# A fitted model's guesses for possibly hypothetical materials (not calculations)

Compound  Space group  Method  Result
AuVS  P321  ML-r2SCAN+rVV10  maximum local magnetic moment 1.7 μB
PtGeSe4  R-3m, #166  ML-r2SCAN+rVV10  volume 22 Å3/atom
lithium cobalt sulfide (LiCo5S8)  F-43m, #216  ML-r²SCAN  imaginary permittivity ε″ at 633 nm 12
K2NiWO2(PO4)2  P41212  ML-r²SCAN  density of states effective mass of holes 12 mₑ
Na2Sc2Y2O  I4/mmm  ML-r²SCAN  Im ε_inter at ħω = 0.5 eV 47
Li-Rh-Al compound LiRhAl2  P-3m1, #164  ML-r²SCAN  volume-specific absorption cross-section σ_abs/V of a small sphere in H₂O (700–1350 nm) 3.8 μm²/μm³
Eu-Rh compound EuRh2  Imma, #74  ML-r²SCAN  universal anisotropy factor AU 0.3
Mg-Zn-Ga compound Mg2Zn2Ga3  C2/m, #12  ML-r²SCAN  ρλ along the most favorable axis 9 ×10⁻¹⁶ Ω m²